Machine-learning estimates, not calculations

Task: estimate the estimated r2SCAN+rVV10 result for Pm-3m Cu3Au(110) on R-3 BiI3(01-12) (remark: this method failed a lab check: work of separation).
Answer: work of separation per unit area 1.07 J/m2

Q: What does estimated r2SCAN+rVV10 give for Pm-3n Nb3Ge(100) on Cmcm CaTi2O4(001)?
A: The work of separation per unit area is 2.25 J/m2.

Task: estimate the estimated r2SCAN+rVV10 result for a CoPt(100)/CoSn2(101) junction.
Answer: work of separation per unit area 2.97 J/m2

Q: What does estimated r2SCAN+rVV10 give for a NbB(001)/Sc2C(0001) junction?
A: The work of separation per unit area is 3 J/m2.

Task: estimate the estimated r2SCAN+rVV10 result for Fm-3m NaBr(100) on P6/mmm Li3N(10-10).
Answer: work of separation per unit area 0.26 J/m2

Q: What does estimated r2SCAN+rVV10 give for CuPd(110) on Al2O3(100) (β-gallia structure) (remark: this method failed a lab check: a work of adhesion's change between two substrates)?
A: The interface separation energy is 0.78 J/m2.

Q: What does estimated r2SCAN+rVV10 give for the interface between Al3Sc(111) and NaF(110) (remark: this method failed a lab check: a work of adhesion's change between two substrates)?
A: The interface separation energy is 0.66 J/m2.

Q: What does estimated r2SCAN+rVV10 give for a ThSe2(001)/hexagonal BN(0001) junction?
A: The work of separation per unit area is 0.3 J/m2.

Task: estimate the estimated r2SCAN+rVV10 result for a HoS(100)/AgTcO4(001) junction (remark: this method failed a lab check: work of separation).
Answer: work of separation per unit area 2.16 J/m2

Task: estimate the estimated r2SCAN+rVV10 result for a BaTe(100)/Au2O3(100) junction.
Answer: work of separation per unit area 1.66 J/m2

Q: What does estimated r2SCAN+rVV10 give for an Au(111)/Rh2O3(001) junction (remark: this method failed a lab check: work of separation)?
A: The work of separation per unit area is 1.76 J/m2.

Q: What does estimated r2SCAN+rVV10 give for a CaF2(110)/YNiSb(110) junction?
A: The work of separation per unit area is 0.9 J/m2.

Task: estimate the estimated r2SCAN+rVV10 result for a ZrRu(100)/LuMg(110) junction.
Answer: work of separation per unit area 4.44 J/m2

Task: estimate the estimated r2SCAN+rVV10 result for a ThRh3(100)/LuPd(110) junction.
Answer: work of separation per unit area 4.28 J/m2

Q: What does estimated r2SCAN+rVV10 give for a TiRe(111)/monoclinic MoO2(010) junction?
A: The work of separation per unit area is 2.95 J/m2.

Q: What does estimated r2SCAN+rVV10 give for a ScB2(0001)/YSi(111) junction?
A: The work of separation per unit area is 3.6 J/m2.